{"formula": "amorphous Ta₂O₅-HfO₂-Nb₂O₅ (46.2 mol% Ta₂O₅ and 5.3 mol% Nb₂O₅, balance HfO₂)", "xc": "ML-r2SCAN with HSE06's shift", "remark": "a learned potential made the glass; this method failed a lab check", "estimated E_Tauc [eV]": 4.6}
{"formula": "amorphous Al42B28P17Si13 oxide", "xc": "ML-r2SCAN with HSE06's shift", "remark": "a learned potential made the glass; this method failed a lab check", "estimated E_Tauc [eV]": 7.0}
{"formula": "amorphous Si₀.₈₆Sc₀.₁₄O₁.₅N₀.₂₉", "xc": "ML-r2SCAN with HSE06's shift", "remark": "a learned potential made the glass; this method failed a lab check", "estimated E_Tauc [eV]": 5.4}
{"formula": "amorphous S₅₁Se₂₈La₂₁", "xc": "ML-r2SCAN with HSE06's shift", "remark": "a learned potential made the glass; this method failed a lab check", "estimated E_Tauc [eV]": 2.0}
{"formula": "amorphous Hf50Ba37Si13 oxide", "xc": "ML-r2SCAN with HSE06's shift", "remark": "a learned potential made the glass; this method failed a lab check", "estimated E_Tauc [eV]": 5.5}
{"formula": "amorphous HfO₂/Bi₂O₃-doped TiO₂ (17.6 mol% HfO₂ and 3.6 mol% Bi₂O₃)", "xc": "ML-r2SCAN with HSE06's shift", "remark": "a learned potential made the glass; this method failed a lab check", "estimated E_Tauc [eV]": 4.0}
{"formula": "amorphous ZrO₂-HfO₂-Al₂O₃ (44.8 mol% HfO₂ and 9.3 mol% Al₂O₃, balance ZrO₂)", "xc": "ML-r2SCAN with HSE06's shift", "remark": "a learned potential made the glass; this method failed a lab check", "estimated E_Tauc [eV]": 5.3}
{"formula": "amorphous MgO-ZrO₂ (45 mol% ZrO₂, balance MgO)", "xc": "ML-r2SCAN with HSE06's shift", "remark": "a learned potential made the glass; this method failed a lab check", "estimated E_Tauc [eV]": 5.3}
{"formula": "amorphous Si96Zr4 oxide", "xc": "ML-r2SCAN with HSE06's shift", "remark": "a learned potential made the glass; this method failed a lab check", "estimated E_Tauc [eV]": 6.6}
{"formula": "amorphous Al39Si38Ba23 oxide", "xc": "ML-r2SCAN with HSE06's shift", "remark": "a learned potential made the glass; this method failed a lab check", "estimated E_Tauc [eV]": 6.1}
{"formula": "amorphous Te₈₅Ge₁₁In₂Ga₂", "xc": "ML-r2SCAN with HSE06's shift", "remark": "a learned potential made the glass; this method failed a lab check", "estimated E_Tauc [eV]": 0.6}
{"formula": "amorphous As26Te63Se11", "xc": "ML-r2SCAN with HSE06's shift", "remark": "a learned potential made the glass; this method failed a lab check", "estimated E_Tauc [eV]": 0.7}